Surrogate-model predictions

Compound; Symmetry; Case; Method; Result
rhombohedral perovskite lanthanum aluminum oxide; -; Cd–Si defect pair (Cd_Al–Si_La); ML-predicted DFT-HSE06; pairing energy (> 0 is attractive) for Cd_Al⁰ + Si_La⁺ → (Cd_Al-Si_La)⁺ 0.78 eV
hafnium zirconate (HfZrO₄); No. 7; Mn–Re defect pair (Mn_Hf–Re_Zr), an ordered alloy; ML-predicted DFT-HSE06; pairing energy (> 0 is attractive) for Fermi level at the conduction band minimum -1.04 eV
diamond cubic elemental silicon; No. 227; F–Mn defect pair (F_Si–Mnᵢ); surrogate DFT-HSE06; pairing energy (> 0 is attractive) for F_Si⁺ + Mnᵢ⁺ → (F_Si-Mnᵢ)²⁺ 1.37 eV
β-gallia; -; Br–Mo defect pair (Br_O–Mo_Ga); ML-estimated DFT-HSE06; pairing energy (> 0 is attractive) for neutral defects 0.06 eV
wurtzite beryllia; -; Ti–K defect pair (Ti_Be–Kᵢ); ML-predicted DFT-HSE06; pairing energy (> 0 is attractive) for Ti_Be⁻ + Kᵢ⁺ → (Ti_Be-Kᵢ)⁰ 1.6 eV
hexagonal germanium oxide; -; Cd–Y defect pair (Cd_Ge–Y_Ge); ML-estimated DFT-HSE06; pairing energy (> 0 is attractive) for Cd_Ge⁰ + Y_Ge⁻ → (Cd_Ge-Y_Ge)⁻ 1.17 eV
cubic cadmium(II) telluride; -; Ti–Li defect pair (Ti_Cd–Liᵢ); estimated DFT-HSE06; pairing energy (> 0 is attractive) for Ti_Cd⁰ + Liᵢ⁺ → (Ti_Cd-Liᵢ)⁺ 0.15 eV
wurtzite gallium(III) nitride; -; Mn–S defect pair (Mn_Ga–S_N); surrogate DFT-HSE06; pairing energy (> 0 is attractive) for Mn_Ga⁰ + S_N⁺ → (Mn_Ga-S_N)⁺ 0.48 eV
indium gallium zinc oxide (InGaZnO₄); No. 10; Mg–W defect pair (Mg_In–W_In), an ordered alloy; ML-estimated DFT-HSE06; pairing energy (> 0 is attractive) for neutral defects 2.88 eV
wurtzite zinc(II) oxide; No. 186; Se–H defect pair (Se_O–Hᵢ); ML-predicted DFT-HSE06; pairing energy (> 0 is attractive) for Fermi level at the valence band maximum -0.3 eV
α-quartz SiO2; P3221; interstitial Li next to interstitial N; ML-predicted DFT-HSE06; pairing energy (> 0 is attractive) for Liᵢ⁺ + Nᵢ²⁺ → (Liᵢ-Nᵢ)³⁺ -1.64 eV
diamond-cubic germanium; -; Sn–Zn defect pair (Sn_Ge–Zn_Ge); estimated DFT-HSE06; pairing energy (> 0 is attractive) for Sn_Ge⁰ + Zn_Ge²⁻ + h⁺ → (Sn_Ge-Zn_Ge)⁻ 0.1 eV
sphalerite (zinc(II) sulfide); -; Ag–Fe defect pair (Ag_Zn–Fe_Zn); ML-predicted DFT-HSE06; pairing energy (> 0 is attractive) for Ag_Zn⁻ + Fe_Zn⁰ → (Ag_Zn-Fe_Zn)⁻ 0.09 eV
α-aluminium oxide; No. 167; Br–Se defect pair (Br_O–Se_O); ML-DFT-HSE06; pairing energy (> 0 is attractive) for Fermi level in the middle of the gap 0.41 eV
monoclinic hafnium dioxide; No. 14; P–S defect pair (P_Hf–S_O); ML-estimated DFT-HSE06; pairing energy (> 0 is attractive) for P_Hf³⁻ + S_O⁰ → (P_Hf-S_O)³⁻ 1.52 eV
zinc-blende AlAs; F-43m; vacancy of Al next to interstitial N; ML-DFT-HSE06; pairing energy (> 0 is attractive) for neutral defects 1.73 eV